Machine-learning estimates, not calculations

1. hexagonal Ho(0001)/cubic HoTe(100) interface: ML-predicted r2SCAN+rVV10 work of separation 1.5 J/m²
2. bcc Li(110)/1:2 ordered perovskite Ba3MgNb2O9(01-11) interface: ML-predicted r2SCAN+rVV10 (remark: this method failed a lab check: work of separation) work of separation 1.6 J/m²
3. P63/mmc Ti2AlN(0001) on Pm-3m Sr3SnO(100): ML-predicted r2SCAN+rVV10 work of separation 2.1 J/m²
4. cubic GaAs(100)/cubic CaSe(100) interface: ML-predicted r2SCAN+rVV10 work of separation 0.7 J/m²
5. trigonal Te(10-10)/cubic HfO2(110) interface: ML-predicted r2SCAN+rVV10 work of separation 0.5 J/m²
6. cubic RhSi(110)/tetragonal ZrO2(101) interface: ML-predicted r2SCAN+rVV10 (remark: this method failed a lab check: work of separation) work of separation 1.2 J/m²
7. P63/mmc Ti2GaN(0001) on P42/mnm RuO2(101): ML-predicted r2SCAN+rVV10 work of separation 5.9 J/m²
8. hexagonal SrP(10-10)/orthorhombic Sb2Se3(100) interface: ML-predicted r2SCAN+rVV10 work of separation 0.8 J/m²
9. bcc Na(100)/tetragonal SmSF(001) interface: ML-predicted r2SCAN+rVV10 (remark: this method failed a lab check: work of separation) work of separation 0.8 J/m²
10. Fm-3m HoS(100) on P63/mmc ZrNi3(0001): ML-predicted r2SCAN+rVV10 work of separation 2.1 J/m²
11. MoSi2-type TaNi2(001)/CrB-type TaB(111) interface: ML-predicted r2SCAN+rVV10 work of separation 4.9 J/m²
12. tetragonal Sn(110)/orthorhombic ScGe(111) interface: ML-predicted r2SCAN+rVV10 work of separation 1.3 J/m²